* AgSn electrode on a-Al2O3: ML-r2SCAN (remark: a learned potential made the glass) unrelaxed work of separation 0.39 J m-2